Surrogate-model predictions

formula & theory & remark & result \\
\hline
Cu(111)/ZnF2(100) & surrogate r²SCAN+rVV10 & this method has passed no lab check, and failed one on pairs that react & interfacial cleavage energy 0.47 J/m² \\
P-AuBr(001) covered by hexagonal WC(11-20) & surrogate r²SCAN+rVV10 & this method failed a lab check: work of separation & work of separation (WoS) 1.07 J/m² \\
P63/mmc Ti(10-10) on P63/mmc NiSb(10-11) & surrogate r²SCAN+rVV10 & - & work of separation (WoS) 4.08 J/m² \\
tetragonal Ta2Ni(110) covered by hexagonal Ti(0001) & surrogate r²SCAN+rVV10 & - & work of separation (WoS) 5.51 J/m² \\
matlockite-type PbBrF(001) covered by cubic GaAs(110) & surrogate r²SCAN+rVV10 & - & work of separation (WoS) 0.19 J/m² \\
CaFe2O4-type SrY2O4(001) covered by fluorite ThO2(111) & surrogate r²SCAN+rVV10 & - & work of separation (WoS) 1.06 J/m² \\
cubic Fe(110) covered by orthorhombic ScGe(001) & surrogate r²SCAN+rVV10 & - & work of separation (WoS) 2.98 J/m² \\
tetragonal W5Si3(100) covered by hexagonal Tb(0001) & surrogate r²SCAN+rVV10 & - & work of separation (WoS) 3.59 J/m² \\
I41/amd Sn(100) on Fm-3m PbS(100) & surrogate r²SCAN+rVV10 & this method failed a lab check: work of separation & work of separation (WoS) 0.53 J/m² \\
P-3m1 SnS2(0001) on P63/mmc Na3P(0001) & surrogate r²SCAN+rVV10 & - & work of separation (WoS) 0.63 J/m² \\
cubic CuI(110) covered by tetragonal SrGa4(112) & surrogate r²SCAN+rVV10 & this method failed a lab check: work of separation & work of separation (WoS) 0.77 J/m² \\
cubic CsF(100) covered by trigonal TiSe2(0001) & surrogate r²SCAN+rVV10 & this method failed a lab check: work of separation & work of separation (WoS) 0.24 J/m² \\
Fd-3m LiZn(110) on Pnma LaYO3(100) & surrogate r²SCAN+rVV10 & this method failed a lab check: work of separation & work of separation (WoS) 1.32 J/m² \\
hexagonal Pm(0001) covered by tetragonal NbTe4(111) & surrogate r²SCAN+rVV10 & - & work of separation (WoS) 2.25 J/m² \\
cubic YPd3(111) covered by hexagonal WC(10-11) & surrogate r²SCAN+rVV10 & - & work of separation (WoS) 3.35 J/m² \\
Ca(001) on LiF(110) (rock salt structure) & surrogate r²SCAN+rVV10 & this method failed a lab check: a work of adhesion's change between two substrates & interfacial cleavage energy 0.58 J/m² \\